Surrogate-model predictions

formula  functional  remark  ideal work of separation (W_sep) [J/m2]
Pnma Ni2Ge(100) on C2/c SrSiO3(11-1)  ML-estimated r²SCAN+rVV10  this method failed a lab check: work of separation  0.8
P63/mmc Ti(0001)/I4/mcm Ta5Si3(101) interface  ML-estimated r²SCAN+rVV10  -  4.81
Pm-3m LaPb3(111)/R-3m MgAl2Se4(0001) interface  ML-estimated r²SCAN+rVV10  this method failed a lab check: work of separation  0.35
I4/mmm WSi2(110) on Im-3m Ta(110)  ML-estimated r²SCAN+rVV10  -  5.27
P-6m2 ZrTe(10-11)/Pbcm CaNb2O4(010) interface  ML-estimated r²SCAN+rVV10  this method failed a lab check: work of separation  0.9
P42/mnm TaO2(110)/Fm-3m CaS(100) interface  ML-estimated r²SCAN+rVV10  this method failed a lab check: work of separation  0.98
P63/mmc C(0001) on Pm-3m LaPd3(111)  ML-estimated r²SCAN+rVV10  -  0.77
P213 CoSi(110) on P63/mmc Na3P(0001)  ML-estimated r²SCAN+rVV10  this method failed a lab check: work of separation  1.13